# Learned estimates of DFT results for possibly hypothetical materials

1. amorphous zinc tin germanium oxide (Zn0.69Sn0.21Ge0.1O1.31): ML-r2SCAN+rVV10 (remark: a learned potential made the glass) formation energy -1.64 eV/atom
2. amorphous silicon magnesium calcium zinc oxide (Si0.44Mg0.36Ca0.13Zn0.07O1.44): ML-r2SCAN+rVV10 (remark: a learned potential made the glass) formation energy -2.97 eV/atom
3. monoclinic AlS(SeS3) (No. 14), (100) slab: ML-r2SCAN ionization energy 5.85 eV
4. orthorhombic HoCoO3 (holmium cobaltite) (No. 62), (010) slab, from the bulk band edges: ML-HSE06 (remark: 4f levels left out) ionization energy 7.58 eV
5. BaTiO3/Ca0.5Pb0.5Zr0.5Sn0.5O3 on KTa0.25Nb0.75O3(001): an ML model of a dielectric-dependent hybrid + spin-orbit coupling (remark: this method failed a lab check) hole barrier from the first layer into the second -0.66 eV
6. Ca2Y4In8SiIr3Au2 (P2/m): ML-r2SCAN shear modulus 38.3 GPa
7. La4HfTi3N8 (C2221): ML-r2SCAN bulk modulus 174 GPa
8. GaAs0.1875Sb0.8125/In0.625Ga0.375As0.4375Sb0.5625 on InP(001): ML-HSE06 + spin-orbit coupling (remark: this method failed a lab check) electron barrier from the first layer into the second -0.43 eV
9. film of K2Te(110) (Fm-3m) on BaTiO3(110) (P4mm): ML-r2SCAN+rVV10 with HSE06 band edges valence offset (film less substrate) 1.82 eV
10. orthorhombic Ba4CaCu2O6(CO3) (No. 25): ML-r2SCAN+U shear modulus 37.8 GPa
11. Zn4Ta2O9 (P-3c1), In on Ta's site: an ML model of the study of a defect (r2SCAN, against HSE06's band edges) (remark: further charges may be stable) defect's formation energy in mid-gap, under the growth that favours it 0.98 eV
12. a-Zn-Ga-W-O (cation ratio Zn:Ga:W = 84:14:2): ML-r2SCAN+rVV10 (remark: a learned potential made the glass) density 5.54 g/cm³
13. cubic ordered Cd0.5Zn0.5Al2O4 (No. 216): ML-PBE0 static permittivity 9.3
14. monoclinic Sr3Ge4H2 (No. 15), (10-1) slab: ML-r2SCAN surface energy 0.60 J/m2
15. Fm-3m Al(111) on P42/mnm GeO2(100): ML-r2SCAN+rVV10 (remark: this method failed a lab check) work of separation 2.16 J/m²
16. monoclinic RaHfTeO6 (No. 8): ML-r2SCAN mean electron mass 0.61 m_e